ML-r²SCAN with HSE06's shift predicts that a-Te0.8Nb0.2O2.1 (remark: a learned potential made the glass; this method failed a lab check) has a predicted Tauc gap of 3.54 eV.
ML-r²SCAN with HSE06's shift predicts that a-B0.81Na0.19O1.31 (remark: a learned potential made the glass; this method failed a lab check) has a predicted Tauc gap of 7.26 eV.
ML-r²SCAN with HSE06's shift gives a-Al2O3-HfO2-Sc2O3-ZrO2 (33.1 mol% Al2O3, 7.7 mol% Sc2O3 and 5.6 mol% ZrO2, balance HfO2) (remark: a learned potential made the glass; this method failed a lab check) a predicted Tauc gap of 5.68 eV.
ML-r²SCAN with HSE06's shift gives a-Fe48Se52 (remark: a learned potential made the glass; this method failed a lab check) a predicted Tauc gap of 1.98 eV.
ML-r²SCAN with HSE06's shift predicts that a-Ge23S3Sb9Te65 (remark: a learned potential made the glass; this method failed a lab check) has a predicted Tauc gap of 0.57 eV.
ML-r²SCAN with HSE06's shift predicts that amorphous Al80Hf12Y5Zr3 oxide (remark: a learned potential made the glass; this method failed a lab check) has a predicted Tauc gap of 5.86 eV.
ML-r²SCAN with HSE06's shift predicts that a-As24S53Sb23 (remark: a learned potential made the glass; this method failed a lab check) has a predicted Tauc gap of 1.66 eV.
ML-r²SCAN with HSE06's shift predicts that amorphous Si64Al16B16Hf4 oxynitride with 47% N (remark: a learned potential made the glass; this method failed a lab check) has a predicted Tauc gap of 4.67 eV.
ML-r²SCAN with HSE06's shift gives amorphous Cu71Pd29 oxide (remark: a learned potential made the glass; this method failed a lab check) a predicted Tauc gap of 3.14 eV.
ML-r²SCAN with HSE06's shift gives a-ZrO2-Ga2O3 (29.9 mol% Ga2O3, balance ZrO2) (remark: a learned potential made the glass; this method failed a lab check) a predicted Tauc gap of 5.02 eV.
ML-r²SCAN with HSE06's shift predicts that a-Li0.5Se0.5 (remark: a learned potential made the glass; this method failed a lab check) has a predicted Tauc gap of 2.03 eV.
ML-r²SCAN with HSE06's shift gives a-La0.86Zr0.14O1.57 (remark: a learned potential made the glass; this method failed a lab check) a predicted Tauc gap of 4.97 eV.
ML-r²SCAN with HSE06's shift predicts that a-Si0.72Y0.21Al0.07OxNy (N/(N+O) = 0.05) (remark: a learned potential made the glass; this method failed a lab check) has a predicted Tauc gap of 6.11 eV.
ML-r²SCAN with HSE06's shift predicts that a-As19Ge23Sb18Te40 (remark: a learned potential made the glass; this method failed a lab check) has a predicted Tauc gap of 0.51 eV.
ML-r²SCAN with HSE06's shift predicts that a-Ga8S23Sb25Se44 (remark: a learned potential made the glass; this method failed a lab check) has a predicted Tauc gap of 1.32 eV.
ML-r²SCAN with HSE06's shift predicts that a-In2Se24Si21Te53 (remark: a learned potential made the glass; this method failed a lab check) has a predicted Tauc gap of 1.05 eV.
ML-r²SCAN with HSE06's shift predicts that a-Si0.83Ca0.17OxNy (N/(N+O) = 0.22) (remark: a learned potential made the glass; this method failed a lab check) has a predicted Tauc gap of 5.72 eV.
ML-r²SCAN with HSE06's shift predicts that a-SnO2-ZnO-In2O3-BaO (20.3 mol% ZnO, 13.9 mol% BaO and 7 mol% In2O3, balance SnO2) (remark: a learned potential made the glass; this method failed a lab check) has a predicted Tauc gap of 2.41 eV.
ML-r²SCAN with HSE06's shift predicts that a-TiO2-HfO2-ZrO2-Al2O3 (32.5 mol% HfO2, 8.1 mol% ZrO2 and 1.5 mol% Al2O3, balance TiO2) (remark: a learned potential made the glass; this method failed a lab check) has a predicted Tauc gap of 4.16 eV.
ML-r²SCAN with HSE06's shift predicts that a-Ge72S6Ta22 (remark: a learned potential made the glass; this method failed a lab check) has a predicted Tauc gap of 1.30 eV.
ML-r²SCAN with HSE06's shift gives amorphous La53Ta47 oxide (remark: a learned potential made the glass; this method failed a lab check) a predicted Tauc gap of 5.11 eV.
ML-r²SCAN with HSE06's shift predicts that amorphous Sn62Mn18Lu13Sc7 oxide (remark: a learned potential made the glass; this method failed a lab check) has a predicted Tauc gap of 3.13 eV.
ML-r²SCAN with HSE06's shift predicts that a-Si0.83Nb0.17OxNy (N/(N+O) = 0.48) (remark: a learned potential made the glass; this method failed a lab check) has a predicted Tauc gap of 3.43 eV.
ML-r²SCAN with HSE06's shift gives amorphous As41Sb21Te38 (remark: a learned potential made the glass; this method failed a lab check) a predicted Tauc gap of 0.58 eV.
ML-r²SCAN with HSE06's shift gives a-Al2O3-SiO2-MgO-WO3 (26.1 mol% MgO, 24.2 mol% Al2O3 and 11.2 mol% WO3, balance SiO2) (remark: a learned potential made the glass; this method failed a lab check) a predicted Tauc gap of 4.98 eV.
ML-r²SCAN with HSE06's shift predicts that amorphous Si68Ta32 oxide (remark: a learned potential made the glass; this method failed a lab check) has a predicted Tauc gap of 5.32 eV.
ML-r²SCAN with HSE06's shift gives a-Ge29Se39Te32 (remark: a learned potential made the glass; this method failed a lab check) a predicted Tauc gap of 0.96 eV.
ML-r²SCAN with HSE06's shift predicts that amorphous La66Al19Ta15 oxynitride with 16% N (remark: a learned potential made the glass; this method failed a lab check) has a predicted Tauc gap of 3.92 eV.
ML-r²SCAN with HSE06's shift gives amorphous B2O3/K2O-doped SiO2 (21 mol% B2O3 and 2.5 mol% K2O) (remark: a learned potential made the glass; this method failed a lab check) a predicted Tauc gap of 8.02 eV.
ML-r²SCAN with HSE06's shift predicts that a-Al2O3-SiO2-Y2O3-TiO2 (33.8 mol% Al2O3, 20 mol% Y2O3 and 6.2 mol% TiO2, balance SiO2) (remark: a learned potential made the glass; this method failed a lab check) has a predicted Tauc gap of 4.75 eV.
ML-r²SCAN with HSE06's shift gives a-Si0.79Zr0.21OxNy (N/(N+O) = 0.79) (remark: a learned potential made the glass; this method failed a lab check) a predicted Tauc gap of 3.52 eV.
ML-r²SCAN with HSE06's shift gives a-Si0.9Ti0.1OxNy (N/(N+O) = 0.53) (remark: a learned potential made the glass; this method failed a lab check) a predicted Tauc gap of 3.54 eV.